Estimated by a model fitted to DFT

## trigonal Ti₃O (10-10)/monoclinic InNbO₄ (010) interface
ML-predicted r2SCAN+rVV10 results
remark: this method failed a lab check: work of separation
work of separation: 3.29 J/m²

## Al (001) on a C-terminated Ti₃AlC (001) (antiperovskite type) substrate
ML-predicted r2SCAN+rVV10 results
remark: this method has passed no lab check, and failed one on pairs that react
work of separation: 2.5 J/m²

## trigonal Te (10-10)/trigonal MgBe₂N₂ (0001) interface
ML-predicted r2SCAN+rVV10 results
work of separation: 0.3 J/m²

## tetragonal NbTe₄ (100)/monoclinic Ba₃P₁₄ (010) interface
ML-predicted r2SCAN+rVV10 results
remark: this method failed a lab check: work of separation
work of separation: 0.3 J/m²